Estimated by a model fitted to DFT

We ran ML-HSE06 hybrid DFT on Cl on C's site next to interstitial Cu in 3C-SiC (space group F-43m) and found that its E_bind (Cl_C^• + Cu_i^• ⇌ (Cl_C-Cu_i)^••, isolated defects minus complex) is 1.03 eV.
When a pair made of a substitutional S atom and a substitutional B atom in diamond cubic Si (space group Fd-3m, #227) is calculated with ML-predicted HSE06 hybrid DFT, the E_bind (B_Si′ + S_Si^•• ⇌ (B_Si-S_Si)^•, isolated defects minus complex) is 0.8 eV.
We ran ML-estimated HSE06 hybrid DFT on a pair made of B replacing Si and Ag replacing Si in beta-Si3N4 and found that its E_bind (Ag_Si′′ + B_Si′ ⇌ (Ag_Si-B_Si)′′′, isolated defects minus complex) is -0.42 eV.
When a pair made of Nb replacing Hf and I replacing O in m-HfO2 is calculated with ML-estimated HSE06 hybrid DFT, the E_bind (EF = Ev + Eg/2, isolated defects minus complex) is 0.07 eV.
We ran ML-estimated HSE06 hybrid DFT on a pair made of Re replacing Al and As replacing N in wurtzite AlN and found that its E_bind (As_N^× + Re_Al′ ⇌ (As_N-Re_Al)′, isolated defects minus complex) is 0.88 eV.
We ran ML-estimated HSE06 hybrid DFT on As on O's site next to Li on Zn's site in InGaZnO4 (space group P2/m) (an ordered alloy) and found that its E_bind (neutral pair from neutral constituents, isolated defects minus complex) is 2.03 eV.